# Properties predicted by machine learning for possibly hypothetical materials (not first-principles results)

We ran ML-r²SCAN+D3 on amorphous As18Ga14S68 (remark: a learned potential made the glass) and found that its formation energy is -0.2 eV/atom.
We ran ML-r²SCAN on Mg₂₁Ag₁₂Te₈Se₄ (P2) and found that its bulk modulus is 50 GPa.
When MnAsSe₄ (C2/m) is calculated with ML-r²SCAN+rVV10 (remark: without LO-TO splitting), the highest zone-center phonon frequency is 289 cm⁻¹.
We ran ML-r²SCAN on Y5Sc9Tl2Se4O14 (R-3m) and found that its formation energy is -3.1 eV per atom.
We ran ML-HSE06, on the structure from r²SCAN+U on Na₃Cr₃TiO₈ (R-3m) and found that its electronic permittivity in HSE06 is 3.8.
When amorphous Ba0.9Lu0.1O1.05 on monolayer WSe2 is calculated with ML-r²SCAN with hybrid band edges (remark: a learned potential made the glass; this method failed a lab check), the electron barrier is 2.3 eV.
We ran ML-r²SCAN on Co₂FeTl (Cmcm) and found that its plasma frequency is 4.9 eV.
When the (10-14) LiThS₂ surface (R-3m) is calculated with ML-r²SCAN+rVV10, the work function is 2.6 eV.
We ran ML-HSE06 + SOC on the interface of Ga₀.₅₆₂₅Al₀.₄₃₇₅As with GaSb₀.₅As₀.₅, pseudomorphic on GaAs(001) (remark: this method failed a lab check) and found that its hole barrier from the first layer into the second is -0.9 eV.
When NbNi8InGa6 (Pm-3m) is calculated with ML-r²SCAN+rVV10, the shear modulus is 49 GPa.
We ran ML-HSE06 on Zr3Ti4As4 (Immm) and found that its estimated band gap is 0.0 eV.
When the (001) HfZn surface (P4/nmm) is calculated with ML-PBEsol, the surface energy is 1.5 J/m².